# Machine-learning estimates for real and hypothetical materials

When NiGa₃ (Fm-3m) is calculated with ML-r2SCAN, the reflectivity (450 nm) is 65.9 %.

When Y₃Pd₂Mg (P4/mmm) is calculated with ML-r2SCAN, the reflectivity (450 nm) is 37.3 %.

When La₃Ga₃Al₈ (Immm) is calculated with ML-r2SCAN, the reflectivity (450 nm) is 63.6 %.

We ran ML-r2SCAN on HfZrMg₂Cu₂Ga₂ (P-4m2) and found that its reflectivity (450 nm) is 46.9 %.

We ran ML-r2SCAN on Co₂NiRh₅ (I4/mmm) and found that its reflectivity (450 nm) is 71.7 %.

When Cu2Ga3Al (P-4m2) is calculated with ML-r2SCAN, the reflectivity (450 nm) is 69.4 %.

When MoSc₅Pt₂ (Pbam) is calculated with ML-r2SCAN, the reflectivity (450 nm) is 48.6 %.

When ScAgAl5 (P4/mmm) is calculated with ML-r2SCAN, the reflectivity (450 nm) is 61.4 %.

We ran ML-r2SCAN on Y₂Ga₃Sn (Pmm2) and found that its reflectivity (450 nm) is 48.5 %.

We ran ML-r2SCAN on MgPd₃ (P6₃/mmc) and found that its reflectivity (450 nm) is 56.0 %.

We ran ML-r2SCAN on LaIn2Ag12Pt9 (P3m1) and found that its reflectivity (450 nm) is 52.0 %.

When YSr₃Pd₂ (Pmc2₁) is calculated with ML-r2SCAN, the reflectivity (450 nm) is 39.5 %.

When NaSc₂Te₄ (P2/m) is calculated with ML-r2SCAN, the reflectivity (450 nm) is 28.8 %.

When BaNi₂In (P6₃/mmc) is calculated with ML-r2SCAN, the reflectivity (450 nm) is 48.2 %.

When Hf₂SAg (P4/mmm) is calculated with ML-r2SCAN, the reflectivity (450 nm) is 46.9 %.

We ran ML-r2SCAN on Sc18V2As3Pb3C12 (Cm) and found that its reflectivity (450 nm) is 40.9 %.

When Sr₇CaZr₇Sn₁₄ (I-42m) is calculated with ML-r2SCAN, the reflectivity (450 nm) is 46.2 %.

We ran ML-r2SCAN on Ca6AgCu (I4/mmm) and found that its reflectivity (450 nm) is 52.2 %.

We ran ML-r2SCAN on Ca₂Ga₃Ge (Fmmm) and found that its reflectivity (450 nm) is 48.6 %.

When SrAgGa₃ (I4mm) is calculated with ML-r2SCAN, the reflectivity (450 nm) is 52.2 %.

We ran ML-r2SCAN on Nb₈CrSi₂Ge₄N₃ (P3m1) and found that its reflectivity (450 nm) is 52.0 %.

We ran ML-r2SCAN on YNiRh₂Ga₄ (R-3m) and found that its reflectivity (450 nm) is 43.7 %.

We ran ML-r2SCAN on La3Ru2Pd2As4 (Immm) and found that its reflectivity (450 nm) is 42.1 %.

We ran ML-r2SCAN on CrMn₃Ni₄ (I4/mmm) and found that its reflectivity (450 nm) is 56.0 %.